Estimated by a model fitted to DFT

Within ML-predicted hybrid DFT (HSE06), the Hᵢ–W_Hf center in ferroelectric orthorhombic HfO₂ (remark: shallow levels aren't counted) is found to have a charge-state transition level (3+/2+) referenced to the VBM of 2.91 eV.